Q: What does ML-r2SCAN+rVV10 give for non-crystalline silicon hafnium oxide (Hf/(Si+Hf) = 0.45) (remark: a learned potential made the glass)?
A: The formation energy is -3.26 eV/atom.

Task: estimate the ML-r2SCAN+rVV10 result for non-crystalline Al–C–H (10 at.% Al, 81 at.% C and 9 at.% H, ρ = 3.136 g/cm³) (remark: a learned potential made the glass).
Answer: formation energy 0.53 eV/atom

Q: What does ML-r2SCAN+rVV10 give for non-crystalline Ge–Sb–Se–S (24 at.% Ge, 9 at.% Sb, 8 at.% Se and 59 at.% S) (remark: a learned potential made the glass)?
A: The formation energy is -0.24 eV/atom.

Q: What does ML-r2SCAN+rVV10 give for amorphous Ge77H13Si10 at 1.685 g/cm³ (remark: a learned potential made the glass)?
A: The formation energy is 0.29 eV/atom.

Q: What does ML-r2SCAN+rVV10 give for amorphous Te57Ba43 oxide (remark: a learned potential made the glass)?
A: The formation energy is -1.94 eV/atom.

Q: What does ML-r2SCAN+rVV10 give for amorphous Mg45Si44Zr11 oxynitride with 17% N (remark: a learned potential made the glass)?
A: The formation energy is -2.72 eV/atom.

Task: estimate the ML-r2SCAN+rVV10 result for non-crystalline germanium titanium oxide (Ge0.76Ti0.24O2) (remark: a learned potential made the glass).
Answer: formation energy -2.08 eV/atom

Task: estimate the ML-r2SCAN+rVV10 result for non-crystalline Ga-Si-O-N (cation ratio Ga:Si = 57:43, N/(N+O) = 0.25) (remark: a learned potential made the glass).
Answer: formation energy -1.98 eV/atom